Estimates, from a fitted model

For each compound: ML-estimated band gap [eV]; ML-estimated hardness [gigapascals]; ML-estimated optical dielectric constant; ML-estimated total thermal conductivity [W/(cm K)]
ErRbTe2: 2.41 1.3 5.9 0.0159
AlAg3Se3: 1.65 1.2 6.8 0.00294
Nd1.4Eu0.6Fe2O3Se2: 1.45 4.4 6.5 0.0236
S5Tm2Zr: 1.51 4.2 8.2 0.0155
CdKBr3: 4.05 0.40 3.36 0.0056
Ga0.98Sb1.02Se0.3: 0.72 3.6 14.1 0.0277
AlFe2P3O12: 3.07 10 3.11 0.0456
RbY2As0.95Sb0.05S7: 2.45 2.2 5.1 0.0103
RbBaAsS4: 2.93 1.2 4.22 0.0099
SnRb2I2Br4: 1.88 0.65 3.70 0.00450
Cd0.52Zn0.48S0.5Se0.5: 2.44 1.5 5.6 0.0430
Bi1.2Pb1.8Se4: 0.35 0.69 21.1 0.0073
Sn4Ti7Zr3Se25: 0.45 1.6 13.8 0.0136
Al0.3Sc0.7VO4: 3.22 8 4.20 0.0427
K2Zn3Te4: 2.52 1.0 6.0 0.0096
Ga0.45TePb0.55: 0.66 1.1 14.1 0.0079
AgBSe2: 2.78 3.2 7.1 0.0103
Ga1.5Sb0.5Se0.3: 0.65 2.6 14.3 0.109
Mg0.94Zn0.06Se: 4.22 1.7 5.6 0.0271
Hg7Cd2Te9: 0.11 0.41 12.1 0.0105
W2Sb4O11: 2.42 3.8 5.6 0.0235
AgBr0.08Cl0.92: 3.07 0.12 4.06 0.0060
GaSb0.86As0.14: 0.64 4.6 14.2 0.104
SiAg8Se6: 1.09 1.0 8.3 0.00247